Output of a DFT surrogate (not simulated directly):

We ran ML-DD-r²SCANH with spin-orbit coupling on Ba6Pb12(OH)4S15Br2 (space group C2/m) and found that its predicted bandgap energy is 1.89 eV.

We ran ML-DFT (r2SCAN) on SrNbCl7 (space group Pa-3) and found that its bulk modulus is 20.8 GPa.

We ran ML-r²SCAN+rVV10 on the (100) surface of Ba2AuGaTe5 (space group Cmc21) and found that its WF is 4.51 eV.

We ran ML-DFT (r2SCAN) on the (21-34) surface of Gd3TlS6 (space group R-3) and found that its E_vac − E_VBM is 5.52 eV.

We ran ML-r²SCAN+rVV10 on amorphous Zn77Si12In11 oxide (remark: a learned potential made the glass) and found that its mass density is 5.29 g/cm3.

When NaB12N12(N3) (space group Amm2) is calculated with ML-DFT (r2SCAN), the average lattice thermal conductivity κL at 300 K without isotope scattering (Boltzmann transport equation, r2SCAN) is 40 W/(m·K).

When Mg(0001) on a BN(0001) (layered boron nitride structure) substrate is calculated with ML-r²SCAN+rVV10 with HSE06 band edges, the n-SBH is 2.84 eV.

We ran ML-r²SCAN with HSE06 band edges on Pt3Ga on AlN(0001) (remark: this method failed a lab check) and found that its n-SBH is 3.28 eV.

When TbCoGe2 (space group Cmcm) is calculated with ML-DFT (r2SCAN) (remark: 4f levels left out), the predicted bandgap energy is 0.00 eV.

When BaAl(BO3)I2 (space group P-62c) is calculated with ML-DFT (r2SCAN), the average lattice thermal conductivity κL at 300 K without isotope scattering (Boltzmann transport equation, r2SCAN) is 1.64 W/(m·K).

We ran ML-r²SCAN+rVV10 on Re(0001)/1L α-In2Se3 (tetrahedral In down) and found that its unrelaxed W_sep is 3.04 J/m2.

When Si at infinite dilution in zirconium (space group P6_3/mmc) is calculated with ML-DFT (r2SCAN), the enthalpy of solution from the pure element is -0.98 eV.

When CaZn4Te5 (space group I-4) (temperature: 300) is calculated with ML-DFT (r2SCAN), the average lattice thermal conductivity κL at 300 K without isotope scattering (Boltzmann transport equation, r2SCAN) is 2.98 W/(m·K).

We ran ML-r²SCAN+rVV10 on monolayer WSe2 on In(101) and found that its unrelaxed W_sep is 0.39 J/m2.

We ran ML-DFT (r2SCAN) on a neutral N vacancy defect (Vac_N) in ScZr5N6 (space group C2/m) (N-rich chemical potentials) and found that its formation enthalpy is 3.75 eV.

We ran ML-r²SCAN+rVV10 with HSE06 band edges on P63/mmc Ti2GaN(0001) on R-3m B6O(0001) (remark: this method failed a lab check) and found that its n-SBH is 0.17 eV.

When amorphous Cu47Mo53 alloy is calculated with ML-DFT (r2SCAN) (remark: a learned potential made the glass), the E_form is 0.32 eV per atom.

We ran ML-DFT (r2SCAN) on Hf2GeO6 (space group P6_3mc) and found that its average lattice thermal conductivity κL at 300 K without isotope scattering (Boltzmann transport equation, r2SCAN) is 9.3 W/(m·K).

When amorphous Ti68Al18N14 oxide is calculated with ML-r²SCAN+rVV10 (remark: a learned potential made the glass), the mass density is 3.82 g/cm3.

We ran ML-r²SCAN+rVV10 on PtBi3 (space group P2_1/m) and found that its plasma energy ħω_p is 4.21 eV.

We ran ML-HSE06 with spin-orbit coupling where it matters, averaged at 300 K, over all directions on SrBaSbCl (space group P6_3mc) and found that its HSE06 mean hole effective mass mh* is 1.24 m_0.

When BiSc2SbO8 (space group Cmmm) (temperature: 300) is calculated with ML-DFT (r2SCAN), the average lattice thermal conductivity κL at 300 K without isotope scattering (Boltzmann transport equation, r2SCAN) is 21.0 W/(m·K).

We ran ML-DFT (r2SCAN) on the (110) surface of Y5TiTe4 (space group I4/m) and found that its E_surf is 0.61 J/m2.

We ran ML-hybrid DFT (HSE06) on a-Ga47Se53 (remark: a learned potential made the glass) and found that its predicted energy gap excluding band tails is 2.56 eV.

We ran ML-DFT (r2SCAN) on Cs2KPaO4 (space group Cmc2_1) and found that its r2SCAN electronic dielectric constant is 3.33.

When monolayer SnSe2 on Mo(110) is calculated with ML-r²SCAN+rVV10, the unrelaxed W_sep is 6.36 J/m2.

We ran ML-hybrid DFT (HSE06) on Mg31CrO32 (space group P4/mmm) and found that its predicted bandgap energy is 2.77 eV.

When Au on Be's site in BeSe (space group F-43m) is calculated with ML-r²SCAN with HSE06 band edges (remark: further charges may be stable), the charge-state transition level (0/−) referenced to the VBM is 1.44 eV.

When Na3ErCl6 (space group P2_1/c) is calculated with ML-r²SCAN+rVV10, the hole effective mass mh* is 4.8 m_0.

When amorphous 61.3La2O3-38.7ZrO2 (mol%) is calculated with ML-DFT (r2SCAN) (remark: a learned potential made the glass), the total dielectric constant (electronic + ionic) is 26.1.

When TaO2(100) [P4_2/mnm] deposited on Nb2O5(001) [C2/c] is calculated with ML-r²SCAN+rVV10 with HSE06 band edges (remark: this method failed a lab check), the n-SBH is 0.31 eV.

When the interface of ZnSe with In0.5625Al0.1875Ga0.25P (substrate: InP(001)) is calculated with ML-HSE06 + spin-orbit coupling (remark: this method failed a lab check), the barrier height for electrons going from the first layer to the second layer is 0.06 eV.